Surrogate-model predictions for materials that may not exist:

crystal & space group & method & conduction-band effective mass [mₑ] \\
\hline
Sn$_3$(AsO$_4$)$_2$ & #14 & ML-DFT (r2SCAN) & 1.2 \\